ML-r2SCAN predicts that La2Pd4AsP3 (P-4m2) has an elastic constant C66 of 39 GPa. ML-r2SCAN gives SrMg5Cu2 (Immm) an elastic constant C66 of 36 GPa. ML-r2SCAN predicts that ZrPt2ZnTa (I-4m2) has an elastic constant C66 of 99 GPa. ML-r²SCAN+rVV10 predicts that ZnGa2Te3Se (P1) has an elastic constant C66 of 33 GPa. ML-r2SCAN predicts that BaRhPdInPb (P4/nmm) has an elastic constant C66 of 19 GPa. ML-r2SCAN predicts that Sr3InGaSi2 (Imm2) has an elastic constant C66 of 36 GPa. ML-r²SCAN+rVV10 predicts that Sn4TeSe2O (Cmm2) has an elastic constant C66 of 19 GPa. ML-r2SCAN predicts that Pd6AgSn (P4/mmm) has an elastic constant C66 of 50 GPa.